Estimates from a network trained on simulations.

NiP2O4 (space group #135)
functional: ML-r2SCAN+U
net moment: 0.000 μB/atom

In16Te8Se15S (space group #8)
functional: ML-HSEsol
net moment: 0.000 μB/atom